Properties predicted by machine learning for possibly hypothetical materials (not calculations):

ML-r2SCAN with HSE06's shift run on amorphous Si56B26P18 oxide (remark: a learned potential made the glass; this method failed a lab check) finished: estimated band gap energy by the Tauc method = 7.93 eV
ML-r2SCAN with HSE06's shift run on a-ZrO₂-BaO-Nb₂O₅ (41.5 mol% BaO and 6.4 mol% Nb₂O₅, balance ZrO₂) (remark: a learned potential made the glass; this method failed a lab check) finished: estimated band gap energy by the Tauc method = 4.92 eV
ML-r2SCAN with HSE06's shift run on a-ZrO₂-Ta₂O₅-La₂O₃ (14.6 mol% Ta₂O₅ and 12 mol% La₂O₃, balance ZrO₂) (remark: a learned potential made the glass; this method failed a lab check) finished: estimated band gap energy by the Tauc method = 5.00 eV
ML-r2SCAN with HSE06's shift run on amorphous Ta₂O₅-doped TiO₂ (13.6 mol% Ta₂O₅) (remark: a learned potential made the glass; this method failed a lab check) finished: estimated band gap energy by the Tauc method = 4.10 eV
ML-r2SCAN with HSE06's shift run on a-Ca₀.₆₆Al₀.₃₄O₀.₀₄N₀.₇₅ (remark: a learned potential made the glass; this method failed a lab check) finished: estimated band gap energy by the Tauc method = 2.96 eV
ML-r2SCAN with HSE06's shift run on amorphous Al56B44 oxide (remark: a learned potential made the glass; this method failed a lab check) finished: estimated band gap energy by the Tauc method = 6.55 eV
ML-r2SCAN with HSE06's shift run on a-TiO₂-ZrO₂-Al₂O₃-HfO₂ (14.6 mol% ZrO₂, 6.2 mol% HfO₂ and 4.2 mol% Al₂O₃, balance TiO₂) (remark: a learned potential made the glass; this method failed a lab check) finished: estimated band gap energy by the Tauc method = 4.10 eV
ML-r2SCAN with HSE06's shift run on amorphous Si81Zr12Sb7 oxide (remark: a learned potential made the glass; this method failed a lab check) finished: estimated band gap energy by the Tauc method = 5.75 eV
ML-r2SCAN with HSE06's shift run on a-TiO₂-PbO (37 mol% PbO, balance TiO₂) (remark: a learned potential made the glass; this method failed a lab check) finished: estimated band gap energy by the Tauc method = 3.59 eV
ML-r2SCAN with HSE06's shift run on a-Ba₇₁Ge₁₇Se₁₂ (remark: a learned potential made the glass; this method failed a lab check) finished: estimated band gap energy by the Tauc method = 1.72 eV
ML-r2SCAN with HSE06's shift run on amorphous Zr40Hf36Al24 oxide (remark: a learned potential made the glass; this method failed a lab check) finished: estimated band gap energy by the Tauc method = 5.31 eV
ML-r2SCAN with HSE06's shift run on amorphous Y47Ta35Hf18 oxide (remark: a learned potential made the glass; this method failed a lab check) finished: estimated band gap energy by the Tauc method = 5.03 eV
ML-r2SCAN with HSE06's shift run on a-Se₄₂As₃₇Sb₁₇Ga₄ (remark: a learned potential made the glass; this method failed a lab check) finished: estimated band gap energy by the Tauc method = 1.10 eV
ML-r2SCAN with HSE06's shift run on a-Se₈₄S₁₃P₃ (remark: a learned potential made the glass; this method failed a lab check) finished: estimated band gap energy by the Tauc method = 1.53 eV
ML-r2SCAN with HSE06's shift run on amorphous Ga30Te33Si37 (remark: a learned potential made the glass; this method failed a lab check) finished: estimated band gap energy by the Tauc method = 0.99 eV
ML-r2SCAN with HSE06's shift run on a-Y₂O₃-SrO-SiO₂ (31.6 mol% Y₂O₃ and 26.3 mol% SiO₂, balance SrO) (remark: a learned potential made the glass; this method failed a lab check) finished: estimated band gap energy by the Tauc method = 5.27 eV
ML-r2SCAN with HSE06's shift run on a-Si₀.₉₆Zr₀.₀₄O₂ (remark: a learned potential made the glass; this method failed a lab check) finished: estimated band gap energy by the Tauc method = 6.60 eV
ML-r2SCAN with HSE06's shift run on a-Y₂O₃-Ta₂O₅ (45 mol% Ta₂O₅, balance Y₂O₃) (remark: a learned potential made the glass; this method failed a lab check) finished: estimated band gap energy by the Tauc method = 5.01 eV
ML-r2SCAN with HSE06's shift run on amorphous Hf68Sr19B13 oxide (remark: a learned potential made the glass; this method failed a lab check) finished: estimated band gap energy by the Tauc method = 5.61 eV
ML-r2SCAN with HSE06's shift run on a-Se₅₇P₃₅As₈ (remark: a learned potential made the glass; this method failed a lab check) finished: estimated band gap energy by the Tauc method = 1.66 eV
ML-r2SCAN with HSE06's shift run on a-Se₇₆As₁₃Ga₁₁ (remark: a learned potential made the glass; this method failed a lab check) finished: estimated band gap energy by the Tauc method = 1.41 eV
ML-r2SCAN with HSE06's shift run on a-ZrO₂-Ta₂O₅-Al₂O₃ (16 mol% Ta₂O₅ and 12.2 mol% Al₂O₃, balance ZrO₂) (remark: a learned potential made the glass; this method failed a lab check) finished: estimated band gap energy by the Tauc method = 4.95 eV
ML-r2SCAN with HSE06's shift run on amorphous Nb87Ga9Ir4 oxide (remark: a learned potential made the glass; this method failed a lab check) finished: estimated band gap energy by the Tauc method = 4.04 eV
ML-r2SCAN with HSE06's shift run on amorphous Si72Y28 oxynitride with 27% N (remark: a learned potential made the glass; this method failed a lab check) finished: estimated band gap energy by the Tauc method = 5.09 eV
ML-r2SCAN with HSE06's shift run on amorphous TiO₂/B₂O₃-doped SiO₂ (12.6 mol% TiO₂ and 4.7 mol% B₂O₃) (remark: a learned potential made the glass; this method failed a lab check) finished: estimated band gap energy by the Tauc method = 5.16 eV
ML-r2SCAN with HSE06's shift run on a-Se₆₃Ga₃₂Hf₅ (remark: a learned potential made the glass; this method failed a lab check) finished: estimated band gap energy by the Tauc method = 1.75 eV
ML-r2SCAN with HSE06's shift run on a-Y₂O₃-La₂O₃-HfO₂ (16.5 mol% HfO₂ and 11 mol% La₂O₃, balance Y₂O₃) (remark: a learned potential made the glass; this method failed a lab check) finished: estimated band gap energy by the Tauc method = 5.26 eV
ML-r2SCAN with HSE06's shift run on amorphous Al49Ti29Ag13P9 oxide (remark: a learned potential made the glass; this method failed a lab check) finished: estimated band gap energy by the Tauc method = 4.20 eV
ML-r2SCAN with HSE06's shift run on a-B₂O₃-Al₂O₃ (33 mol% Al₂O₃, balance B₂O₃) (remark: a learned potential made the glass; this method failed a lab check) finished: estimated band gap energy by the Tauc method = 7.14 eV
ML-r2SCAN with HSE06's shift run on a-Te₇₈Sb₁₅Ge₇ (remark: a learned potential made the glass; this method failed a lab check) finished: estimated band gap energy by the Tauc method = 0.51 eV
ML-r2SCAN with HSE06's shift run on a-TiO₂-PbO-ZrO₂ (27 mol% PbO and 25 mol% ZrO₂, balance TiO₂) (remark: a learned potential made the glass; this method failed a lab check) finished: estimated band gap energy by the Tauc method = 3.74 eV
ML-r2SCAN with HSE06's shift run on amorphous Lu66Ti34 oxide (remark: a learned potential made the glass; this method failed a lab check) finished: estimated band gap energy by the Tauc method = 4.42 eV